Approximate values: calculated results with some random noise added.

The short answer is that the approximate HSE (0/2-) thermodynamic transition level above the valence band edge for a defect pair of Ta substituting for Hf and a N interstitial in baddeleyite-type HfO2 (remark: Ta_Hf–N_i(-2) can rearrange into a lower defect; Ta_Hf–N_i can rearrange into a lower defect) is 3.21 eV.
System: a defect pair of Mg substituting for Ga and N substituting for P in GaP; functional: approximate HSE; E_b (neutral defects, positive if bound): 1.07 eV.
In the approximate r²SCAN with HSE06 band edges description of the interface between Nb3Ga and Si (110) (remark: this method failed its lab check), the E_F − E_v at the interface is 1.3 eV.
The approximate HSE06 + spin-orbit coupling electron Schottky barrier shift Δφ_Bn for sample 20 of the contact of amorphous Ti0.50Si0.50 on silicon with Si replaced by B at plane 5, site 2 (4 Si neighbours) is about 1.42 eV.
Q: What is the approximate HSE E_b (neutral defects, positive if bound) for a defect pair of C substituting for N and an Al-site vacancy in AlN (remark: C_N–v_Al(0) can rearrange into a lower defect; C_N–v_Al can rearrange into a lower defect; v_Al can rearrange into a lower defect)? A: about 2.16 eV.
If approximate r²SCAN+rVV10 with HSE06 band edges is used for R-3m KSmS2(10-14) on Cmcm BaCu4S3(011) (remark: 4f levels left out), the resulting band offset VBM(KSmS2) − VBM(BaCu4S3) is about -1.29 eV.
The entry for the Re impurity in Rh at T = 500 K records the approximate r²SCAN E_seg at the most stable site as -0.12 eV.
Density functional theory with approximate HSE puts the maximum saddle-point energy of jumps in which the solute moves for Ga migration by the vacancy mechanism in TiO2 (P42/mnm, rutile, on Ti's site, paired with a vacancy of Ti, charge -5) (remark: The guest and the vacancy have formal charges of one sign, so they may repel, and be kept together only by the definition) at about 2.14 eV.
The entry for a defect pair of F substituting for O and Mg substituting for Ga in monoclinic Ga2O3 records the approximate r²SCAN energy of the lowest-lying structure found with net charge 0 and pair distance 3.65 Å, referenced to the closest pair as about 0.67 eV.
System: the Zr impurity in Au at T = 450 K; functional: approximate r²SCAN; free energy of solute segregation to grain boundaries: about 0.0 eV.
Evaluating the band offset VBM(MgSe0.125Te0.875) − VBM(Hg0.625Cd0.375Te) for a MgSe1−xTex (x = 0.875)/HgxCd1−xTe (x = 0.625) heterostructure on CdTe(001) with approximate HSE06 + spin-orbit coupling gives -0.92 eV.
